Task: estimate the ML-r²SCAN result for Sc2(CN2)3 (scandium carbodiimide) [C2/m] (calculated at 300 K).
Answer: isotopically pure lattice thermal conductivity 9.3 W/(m K)

Task: estimate the ML-r²SCAN result for RbBa2Sr2GaF12 [Pca21] (temperature: 300).
Answer: mean lattice thermal conductivity with one isotope of each element at 300 K by the Boltzmann equation in r2SCAN 0.92 W/(m K)

Q: What does ML-r²SCAN give for BeAl2S4 [I-4] (temperature: 300)?
A: The mean lattice thermal conductivity with one isotope of each element at 300 K by the Boltzmann equation in r2SCAN is 25.5 W/(m K).

Q: What does ML-r²SCAN+U+rVV10 give for NpCl3 (neptunium trichloride) [P63/mcm] (calculated at 300 K)?
A: The isotopically pure lattice thermal conductivity is 2.27 W/(m K).

Q: What does ML-r²SCAN+U give for Cr4Fe2AgPtO16 [P21/c] (calculated at 300 K)?
A: The isotopically pure lattice thermal conductivity is 1.88 W/(m K).

Q: What does ML-r²SCAN give for AgCdAlS3 [I-42d] (temperature: 300)?
A: The mean lattice thermal conductivity with one isotope of each element at 300 K by the Boltzmann equation in r2SCAN is 1.31 W/(m K).

Q: What does ML-r²SCAN+U give for K4RuO5 [C2] (calculated at 300 K)?
A: The isotopically pure lattice thermal conductivity is 1.07 W/(m K).

Q: What does ML-r²SCAN give for La2Mg3Ga4Te4S8 [I-4] (calculated at 300 K)?
A: The isotopically pure lattice thermal conductivity is 1.41 W/(m K).

Q: What does ML-r²SCAN give for Mg4ZrO6 [R-3c]?
A: The mean lattice thermal conductivity with one isotope of each element at 300 K by the Boltzmann equation in r2SCAN is 2.53 W/(m K).

Q: What does ML-r²SCAN give for RbLi2P2H3O8 [Pna21] (at 300 K)?
A: The isotopically pure lattice thermal conductivity is 1.11 W/(m K).

Task: estimate the ML-r²SCAN result for Mg13Cr2SiB2O22 [C2/c] (calculated at 300 K).
Answer: isotopically pure lattice thermal conductivity 9.7 W/(m K)

Task: estimate the ML-r²SCAN result for LaGd3S6 [P21/m] (at 300 K).
Answer: isotopically pure lattice thermal conductivity 3.08 W/(m K)

Q: What does ML-r²SCAN+rVV10 give for Na2S3 (sodium trisulfide) [Cmc21] (calculated at 300 K)?
A: The isotopically pure lattice thermal conductivity is 1.29 W/(m K).

Task: estimate the ML-r²SCAN result for KMgInAs2 [P21/c].
Answer: mean lattice thermal conductivity with one isotope of each element at 300 K by the Boltzmann equation in r2SCAN 2.29 W/(m K)

Q: What does ML-r²SCAN give for Ba2Hf3O8 [C2/m]?
A: The mean lattice thermal conductivity with one isotope of each element at 300 K by the Boltzmann equation in r2SCAN is 5.4 W/(m K).

Q: What does ML-r²SCAN give for SrCaMgTi2O7 [P2] (calculated at 300 K)?
A: The isotopically pure lattice thermal conductivity is 3.09 W/(m K).